{"formula": "In4Ga3As7", "sg": "#143", "case": "neutral indium vacancy defect, In-rich", "xc": "ML-r²SCAN", "ΔE_f [eV]": 3.28}
{"formula": "La3MgSb5", "sg": "#193", "case": "neutral lanthanum vacancy defect, La-rich", "xc": "ML-r²SCAN+rVV10", "ΔE_f [eV]": 4.88}
{"formula": "NaPVO4", "sg": "P43", "case": "neutral O vacancy, O-rich", "xc": "ML-r²SCAN+U", "ΔE_f [eV]": 4.81}
{"formula": "Ta5Sn2O12", "sg": "#12", "case": "neutral oxygen vacancy defect, O-rich", "xc": "ML-r²SCAN", "ΔE_f [eV]": 5.17}